compound & method & remark & valence-band edge of the first layer above that of the second layer [eV] \\
\hline
AlP/In0.1875Al0.8125As0.75Sb0.25 on InP(001) & ML-HSE06 + SOC & this method failed a lab check & -0.5 \\
Al$_{0.1875}$In$_{0.8125}$As/AlSb$_{0.8125}$As$_{0.1875}$ heterostructure, coherently strained to (001)-oriented InP & ML-HSE06 + SOC & this method failed a lab check & -0.3 \\
In0.0625Al0.9375Sb/Al0.375Ga0.625Sb on GaSb(110) & ML-HSE06 + SOC & this method failed a lab check & -0.2 \\
In$_{0.625}$Al$_{0.375}$As$_{0.625}$Sb$_{0.375}$/MgSe heterostructure, coherently strained to (001)-oriented InP & ML-HSE06 + SOC & this method failed a lab check & 2.3 \\
CdS0.1875Se0.8125/Hg0.3125Mg0.6875Se on MgSe(001) & ML-HSE06 + SOC & this method failed a lab check & 0.2 \\
In$_{0.3125}$Al$_{0.1875}$Ga$_{0.5}$As$_{0.625}$P$_{0.375}$/Zn$_{0.1875}$Cd$_{0.8125}$S$_{0.625}$Te$_{0.375}$ heterostructure, coherently strained to (001)-oriented GaAs$_{0.5}$P$_{0.5}$ & ML-HSE06 + SOC & this method failed a lab check & 0.1 \\
HgSe/In0.9375Ga0.0625As on In0.375Al0.625As(001) & ML-HSE06 + SOC & this method failed a lab check & -0.2 \\
Al$_{0.6875}$In$_{0.3125}$P/GaP$_{0.6875}$As$_{0.3125}$ heterostructure, coherently strained to (001)-oriented GaAs & ML-HSE06 + SOC & this method failed a lab check & -0.6 \\
In0.1875Ga0.8125As/In0.625Al0.3125Ga0.0625As on GaAs(110) & ML-HSE06 + SOC & this method failed a lab check & 0.0 \\
InP/Hg$_{0.1875}$Zn$_{0.5}$Cd$_{0.3125}$Se heterostructure, coherently strained to (110)-oriented InP & ML-HSE06 + SOC & this method failed a lab check & 0.2 \\
AlAs/Al$_{0.25}$Ga$_{0.75}$As$_{0.9375}$Sb$_{0.0625}$ heterostructure, coherently strained to (001)-oriented GaAs & ML-HSE06 + SOC & this method failed a lab check & -0.6 \\
In$_{0.1875}$Al$_{0.8125}$As$_{0.5625}$P$_{0.4375}$/Zn$_{0.125}$Mg$_{0.875}$S$_{0.875}$Se$_{0.125}$ heterostructure, coherently strained to (001)-oriented GaAs & ML-HSE06 + SOC & this method failed a lab check & 1.8 \\
Ga$_{0.0625}$Al$_{0.9375}$N/In$_{0.0625}$Al$_{0.0625}$Ga$_{0.875}$N heterostructure, coherently strained to (0001)-oriented GaN & ML-HSE06 + SOC & this method failed a lab check & -0.5 \\
InSb$_{0.3125}$P$_{0.6875}$/AlSb$_{0.1875}$As$_{0.8125}$ heterostructure, coherently strained to (001)-oriented InP & ML-HSE06 + SOC & this method failed a lab check & 0.5 \\
Al$_{0.3125}$In$_{0.6875}$As/Al$_{0.375}$Ga$_{0.625}$As$_{0.375}$Sb$_{0.625}$ heterostructure, coherently strained to (001)-oriented InP & ML-HSE06 + SOC & this method failed a lab check & -0.5 \\
Ga$_{0.1875}$In$_{0.8125}$As/GaSb$_{0.4375}$P$_{0.5625}$ heterostructure, coherently strained to (001)-oriented GaP$_{0.3125}$Sb$_{0.6875}$ & ML-HSE06 + SOC & this method failed a lab check & -0.2 \\
In$_{0.5625}$Ga$_{0.4375}$As$_{0.3125}$P$_{0.6875}$/Al$_{0.875}$In$_{0.125}$P heterostructure, coherently strained to (001)-oriented InP & ML-HSE06 + SOC & this method failed a lab check & 0.4 \\
GaP$_{0.125}$As$_{0.875}$/GaAs heterostructure, coherently strained to (001)-oriented AlP & ML-HSE06 + SOC & this method failed a lab check & -0.1 \\
Zn$_{0.5}$Cd$_{0.5}$Se$_{0.125}$Te$_{0.875}$/Al$_{0.8125}$In$_{0.1875}$Sb heterostructure, coherently strained to (001)-oriented In$_{0.25}$Al$_{0.75}$Sb & ML-HSE06 + SOC & this method failed a lab check & -0.5 \\
AlSb$_{0.5625}$As$_{0.4375}$/Mg$_{0.3125}$Cd$_{0.6875}$S heterostructure, coherently strained to (001)-oriented Zn$_{0.4375}$Cd$_{0.5625}$Se & ML-HSE06 + SOC & this method failed a lab check & 1.8 \\
GaP$_{0.5}$As$_{0.5}$/AlSb$_{0.3125}$As$_{0.6875}$ heterostructure, coherently strained to (001)-oriented Si$_{0.75}$Ge$_{0.25}$ & ML-HSE06 + SOC & this method failed a lab check & -0.3 \\
Cd$_{0.3125}$Hg$_{0.6875}$Te/Zn$_{0.375}$Cd$_{0.5625}$Mg$_{0.0625}$Te heterostructure, coherently strained to (110)-oriented CdTe & ML-HSE06 + SOC & this method failed a lab check & 0.3 \\
InAs/In$_{0.25}$Al$_{0.6875}$Ga$_{0.0625}$As heterostructure, coherently strained to (001)-oriented InAs$_{0.25}$P$_{0.75}$ & ML-HSE06 + SOC & this method failed a lab check & 0.3 \\
In0.5625Ga0.4375As/In0.875Al0.125As on InP(001) & ML-HSE06 + SOC & this method failed a lab check & 0.0 \\